Compound & Space group & Functional & Remark & Result \\
\hline
Er2Si2O7 (20-1) surface & No. 12 & ML-r2SCAN & - & γ_surf 1.29 J/m^2 \\
a-HfBH (atomic ratio Hf:B:H = 18:51:31, 1.966 g/cm3) & - & ML-r2SCAN+rVV10 & a learned potential made the glass & formation energy -0.26 eV per atom \\
SnBeSc3MgK3S10 & No. 2 & ML-r2SCAN+rVV10 & without LO-TO splitting & highest phonon wavenumber at q = 0 (without LO–TO splitting) 495 cm-1 \\
PtNbGe (001) surface & No. 62 & ML-r2SCAN & - & electron work function 4.56 eV \\
amorphous Si57Y43 oxynitride with 29% N & - & ML-HSE06 & a learned potential made the glass & estimated gap with tail states 4.50 eV \\
TaBO4(110)/SiS2(010) heterojunction & - & ML-r2SCAN+rVV10 with HSE06 band edges & - & valence band offset ΔEv (positive if lower in SiS2) -2.80 eV \\
AlInN2(100) [wurtzite (11-20)] covered by tetragonal ZrO2(100) & - & ML-r2SCAN+rVV10 & this method failed a lab check & work of interfacial separation 2.07 J/m^2 \\
In0.9375Al0.0625P–GaAs0.3125P0.1875Sb0.5 heterointerface on Ge(110) & - & ML-HSE06 with spin–orbit coupling & this method failed a lab check & valence band offset ΔEv (positive if lower in GaAs0.3125P0.1875Sb0.5) -0.84 eV \\